Estimated by a model fitted to DFT

1. tetragonal NbP(001) grown on rock-salt TbN(100): estimated r²SCAN+rVV10 (remark: this method failed a lab check: work of separation) work of separation 3.81 J/m²